Task: estimate the ML-HSE06 result for F12TiY7 [I212121].
Answer: high-frequency dielectric constant 4.84